# Estimates from a network trained on simulations for real and hypothetical materials (not calculations)

Fe<sub>2</sub>MgSiC<sub>3</sub> (P-1) by ML-r²SCAN+rVV10 -> bulk modulus B 155 GPa